According to ML-r2SCAN shifted to the HSE06 gap, Ca₉Sn₅P₁₄Au₂ [P1, triclinic] has an absorption coefficient at 589 nm from direct transitions of 13 per μm. According to ML-r2SCAN shifted to the HSE06 gap with spin–orbit coupling, La₃BiO₆ [C2, monoclinic] has an absorption coefficient at 589 nm from direct transitions of 0 per μm. At the ML-r2SCAN+U shifted to the HSE06 gap level, Mn₅Li₄O₁₀ [P-1, triclinic] shows an absorption coefficient at 589 nm from direct transitions of 0 per μm. According to ML-r2SCAN shifted to the HSE06 gap, Zr₂Ba₂Ge₂As₂O₁₃ [P-1, triclinic] has an absorption coefficient at 589 nm from direct transitions of 0 per μm.